SbY2TiS6 (C2/m) | ML-r2SCAN+rVV10 | bulk modulus B_0: 55 GPa
AlV6Sb3O24 (R3) | ML-r2SCAN+U | bulk modulus B_0: 40 GPa
RhCu3P8 (P2/m) | ML-r2SCAN+rVV10 | bulk modulus B_0: 130 GPa
GdNa16Al7B8O32 (I-4) | ML-r²SCAN | bulk modulus B_0: 96 GPa